Machine-learning estimates for materials that may not exist:

compound & space group & system & method & remark & result \\
\hline
Sb$_2$Ir$_5$RhGe$_2$ & P4/mbm, #127 & - & ML-DFT-r2SCAN & - & estimated VBM–CBM gap 0.0 eV \\
Ba$_2$CaBi$_2$ & Cmc2$_1$, #36 & substitutional Au on the Ba site & ML-DFT-HSE06 & further charges may be stable & (−/0) acceptor level above the valence band 0.2 eV \\
Ge–B–Se glass (23 at.% Ge, 28 at.% B and 49 at.% Se) & - & - & ML-r²SCAN with HSE06's shift & a learned potential made the glass; this method failed a lab check & estimated Tauc gap energy E$_T$ 1.6 eV \\
CuHgPaTe$_3$ & P1, #1 & - & ML-r²SCAN+rVV10 & - & m$_e$* 6 mₑ \\
UZr$_3$Tc$_4$ & Pmmm, #47 & - & ML-DFT-r2SCAN & - & estimated VBM–CBM gap 0.0 eV \\
Zn2TlF7 & P-1 & (1-10) surface & ML-DFT-r2SCAN & - & surface energy σ 0.4 J/m2 \\
Ni(PO3)3 & P-1 & - & ML-r²SCAN+U & - & enthalpy of formation -2.1 eV per atom \\
NaIrWO$_6$ & P-31c, #163 & - & ML-DFT-r2SCAN & without LO-TO splitting & maximum zone-center phonon frequency (no LO-TO splitting) 766 cm⁻¹ \\
titanium(0001)/Sr-terminated strontium hafnate (010) (orthorhombic perovskite structure) interface & - & - & ML-r²SCAN+rVV10 & this method failed a lab check & W$_{sep}$ 1.7 J/m2 \\
P63/mmc V2AlC(0001) on R-3m NiBr2(0001) & - & - & ML-r²SCAN+rVV10 & this method failed a lab check & W$_{sep}$ 1.3 J/m2 \\
SrSCuAl$_5$ & Imm2, #44 & - & ML-DFT-r2SCAN & - & enthalpy of formation -0.5 eV per atom \\
zinc oxide/Al$_x$Ga$_{1-x}$N (x = 0.125) heterostructure, strained to In$_{0.25}$Ga$_{0.75}$N (0001) & - & - & ML-HSE06 + SOC & this method failed a lab check & barrier height for holes going from ZnO to Al$_{0.125}$Ga$_{0.875}$N 0.0 eV \\
Y$_{15}$Fe$_2$Co$_9$Pt$_4$Au$_6$ & R3, #146 & (0001) slab & ML-DFT-r2SCAN & - & surface energy σ 1.2 J/m2 \\
Ca$_3$PtGa$_3$ & C2/m, #12 & - & ML-DFT-r2SCAN & - & estimated VBM–CBM gap 0.0 eV \\
In0.25Al0.25Ga0.5As0.25Sb0.75/In0.625Al0.125Ga0.25As on GaSb(001) & - & - & ML-HSE06 + SOC & this method failed a lab check & barrier height for electrons going from In$_{0.25}$Al$_{0.25}$Ga$_{0.5}$As$_{0.25}$Sb$_{0.75}$ to In$_{0.625}$Al$_{0.125}$Ga$_{0.25}$As -0.7 eV \\
Ga–As–Sb–Se glass (12 at.% Ga, 28 at.% As, 14 at.% Sb and 46 at.% Se) & - & - & ML-r²SCAN+D3 & a learned potential made the glass & ΔE$_f$ -0.2 eV per atom \\